Machine-learning estimates, not calculations

With ML-predicted r2SCAN+rVV10, we obtain for Li(110) on Ca3VN3(010) (remark: this method failed a lab check: work of separation) an ideal work of separation of 0.93 J/m^2.

With ML-predicted r2SCAN+rVV10, we obtain for P4/nmm Ta2Se(001) on P4/mmm CuAu(001) an ideal work of separation of 1.38 J/m^2.